Values estimated by a neural network for materials that may not exist (not first-principles results).

ML-r2SCAN+rVV10 gives tetragonal Ba₂CaWO₆(112) on top of tetragonal ZrS(001) (remark: this method failed a lab check) a separation work of 1.23 J m-2.
ML-r2SCAN+rVV10 predicts that cubic BP(110) on top of cubic BaF₂(110) (remark: this method failed a lab check) has a separation work of 0.25 J m-2.
ML-r2SCAN+rVV10 predicts that Imma Zn2SnO4(001) [spinel (100)] on Pbam PbZrO3(100) (remark: this method failed a lab check) has a separation work of 1.15 J m-2.
ML-r2SCAN+rVV10 gives rock-salt CdO(100) on top of orthorhombic Ag₂GeS₃(110), coincidence cell 2 (remark: this method failed a lab check) a separation work of 0.80 J m-2.